Neural-network predictions for real and hypothetical materials (not calculations):

| compound | space group | case | functional | formation energy [eV] |
|---|---|---|---|---|
| triclinic PbBiO5P | P-1, #2 | neutral O-site vacancy (V_O), O-rich | ML-r²SCAN | 3.9 |
| hexagonal FeBe3N3 | P6_3/m, #176 | neutral Fe-site vacancy (V_Fe), Fe-rich | ML-r²SCAN | 3.4 |